# Machine-learning estimates for possibly hypothetical materials (not first-principles results)

[ML-DFT (r2SCAN)] Ga3InN4 [No. 215], at T = 300 K: κL (isotopically pure) = 112 W/m·K